Machine-learning estimates, not calculations

compound	space group	system	functional	remark	(+2/0) thermodynamic transition level above the valence band edge [eV]
monoclinic HfO2	P21/c	Be on Hf's site next to C on O's site	ML-estimated HSE06	shallow levels aren't counted	3.51